Estimates, from a fitted model

Columns: ML-estimated band gap energy [eV]; ML-estimated relative permittivity; ML-estimated thermal conductivity [W/(m K)]; ML-estimated bulk modulus K [GPa]
calcium bismuth chloride CaBiCl₃ [Cmcm, #63] | 2.44, 13, 0.70, 26.4
HfS₀.₀₃O₁.₉₇ | 5.63, 18, 6.9, 200
AuCl3F6 | 2.59, 4.5, 1.19, 11.9
TiSi0.15Sn0.85S3 [Pnma] | 0.92, 35, 1.11, 30.7
Cu₇SiSe₅O [F4̄3m, #216] | 1.42, 12, 0.83, 75
copper gallium indium selenide CuGa₀.₈₆In₀.₁₄Se₂ | 1.56, 11, 3.69, 65
TeH₂Br₆ | 2.53, 9, 0.69, 10.5
SrC₅BrO₅ | 3.64, 4.8, 1.91, 27.9
LiEuAsSe4 [Ama2] | 1.38, 15, 0.98, 31.8
bismuth gallium sulfide Bi₃GaS₆ | 1.44, 49, 0.66, 41.5
tin titanium oxide Sn₀.₂₅Ti₀.₇₅O₂ | 3.19, 47, 7.2, 206
tin aluminum sulfide SnAl₂S₄ | 2.68, 20, 1.41, 30.1
Si₀.₀₁Sn₀.₉₉H₄ | 6.84, 5.8, 4.72, 4.96
HfS1.68Te0.32 | 1.12, 28, 3.59, 37.5
TiBr₀.₉Cl₀.₁O | 1.92, 9, 3.10, 31.7
YSeNO2 | 3.46, 10, 2.72, 65
Ge₀.₂Ga₀.₈N [F4̄3m, #216] | 3.23, 10, 27.8, 189
RbBaAsS₄ [Pnma, #62] | 2.90, 10, 0.96, 21.0
CdZn₄Se₄S₀.₉₆As₀.₀₄ | 2.49, 9, 3.02, 64
AgSbO₂.₄Se₀.₆ [Fd3̄m, #227] | 2.15, 23, 1.00, 64
calcium europium cadmium arsenide CaEuCdAs₂ | 0.97, 19, 1.96, 47.9
As₃Mg₄ | 1.74, 14, 2.81, 51
Sr₀.₉₇Zn₀.₀₃SiCdS₄ | 3.62, 10, 1.04, 44.9
holmium iron chromium oxide HoFe₀.₁Cr₀.₉O₃ | 2.70, 20, 3.63, 201
H3B0.03C2.97S | 2.31, 5.0, 3.33, 11.7
FeSe₃SO₉ | 2.82, 9, 2.07, 37.4
Ba₂TbSi₂Ag₅Te₁₀ | 1.17, 14, 0.373, 34.2
B(TaF₆)₂ | 7.26, 4.9, 1.56, 16.0
Ba₀.₂₂Sr₁.₇₈ZnWO₆ | 3.65, 24, 2.35, 140
magnesium aluminum selenide MgAl₂Se₄ | 3.46, 9, 2.54, 44.3
praseodymium zinc oxide PrZnO₃ | 3.49, 27, 2.99, 158
Li2Ca2C3O9 | 7.12, 7.6, 2.74, 63